Estimated by a model fitted to DFT

At the estimated r2SCAN level, C-site K with an adjacent C vacancy, q = +1 in SiC (3C) shows a diffusion barrier of 5.18 eV.